Predictions of a model fitted to DFT for known or invented materials (not calculations).

CuLiTeS2 (space group Cmc21) / ML-r²SCAN / unscreened Drude ħω_p 2.7 eV
Hf2MoIr (space group Fm-3m, No. 225) / ML-r²SCAN / unscreened Drude ħω_p 5.3 eV
Ba2Ge5Li5 (space group Pmmm, No. 47) / ML-r²SCAN / unscreened Drude ħω_p 3.3 eV
In4Pt4Bi (space group Fm-3m, No. 225) / ML-r²SCAN / unscreened Drude ħω_p 5.0 eV
MnCu5Al2 (space group P4/mmm) / ML-r²SCAN / unscreened Drude ħω_p 6.0 eV
La3Pt2Zn9 (space group Immm, No. 71) / ML-r²SCAN / unscreened Drude ħω_p 3.4 eV
Be9Co3CuMo3 (space group P2/m, No. 10) / ML-r²SCAN / unscreened Drude ħω_p 3.3 eV
Sc2MgBi3 (space group Cmmm, No. 65) / ML-r²SCAN / unscreened Drude ħω_p 4.1 eV
Sr2Zn3La2 (space group Cmcm) / ML-r²SCAN / unscreened Drude ħω_p 2.4 eV
Pa3Zn3Ni2Ir4 (space group I4mm, No. 107) / ML-r²SCAN / unscreened Drude ħω_p 2.3 eV
La2Pd2NiAl (space group Ibam) / ML-r²SCAN / unscreened Drude ħω_p 3.6 eV
SrSn2Au6 (space group R3, No. 146) / ML-r²SCAN / unscreened Drude ħω_p 4.0 eV
V5Pd51In8 (space group I4mm, No. 107) / ML-r²SCAN / unscreened Drude ħω_p 2.7 eV
Zr4ZnC2 (space group Cmcm, No. 63) / ML-r²SCAN / unscreened Drude ħω_p 3.0 eV
Y2Cu4AgCe3 (space group P-4m2, No. 115) / ML-r²SCAN / unscreened Drude ħω_p 2.8 eV
ordered Mg0.5Zn1.5Ga (space group C2/m, No. 12) / ML-r²SCAN / unscreened Drude ħω_p 6.3 eV